Estimates for ideal, clean interfaces

| Formula | Functional | Work of separation per unit area [J m⁻²] |
|---|---|---|
| Pm-3m NdZn(100) on Pm-3m NbO(100) | estimated r2SCAN+rVV10 | 2.92 |